Estimates, from a fitted model

# ML-estimated energy gap [eV]; ML-estimated volume modulus [gigapascals]
Be3N1.84O0.16 = 4.26 212
RbPbBr2.55Cl0.45 = 2.66 16.3
BaRhF5 = 3.01 43.5
Cu0.4Ag0.1GePb1.75S4 = 1.59 37.8
PSb = 0.82 42.0
cesium hydrosulfide = 4.45 14.0
Na2Sn3Sb2S10 = 1.88 26.6
Nd0.08Bi0.92TeBr = 0.62 23.2
monoclinic Ca2HgAs2 (Cm) = 0.80 53
Ni0.95Co0.05S (P63/mmc) = 0.46 105
CoFeMoN6 = 1.10 133
CsSb0.96As0.04Se2 = 1.60 15.7
SrAl2S4 = 4.96 41.8
TlBiSb2Se6 = 0.82 34.4
KCuHgGeS4 = 1.92 43.3
Rb0.01K0.99F = 10.47 31.6
Ca2ScNbS6 = 1.34 70
La0.1Yb0.9Te = 1.42 45.8
K3Ta2P3O12 = 4.62 46.9
Cs2NiN2 = 1.17 23.4
NdFe2BiO6 = 1.87 147
AlAgTe2MoS2 = 1.02 35.8
Ca3Ge0.4C0.6N = 1.01 68
Mg2N2 = 2.04 106
BaTl2In2Se3O8 = 3.14 44.4
BaNiSe2 = 0.49 41.4
Cs2SnBr3Cl3 = 3.52 10.5
Ag3AsSe4 = 0.93 39.3
CsPdI0.43Br2.57 = 1.66 13.6
MnSi0.3Zr0.7N2 = 2.09 182
Ga4Sn0.95Ge0.05Se7 = 2.54 33.3
Ga4GeSe3.5S3.5 = 2.70 36.8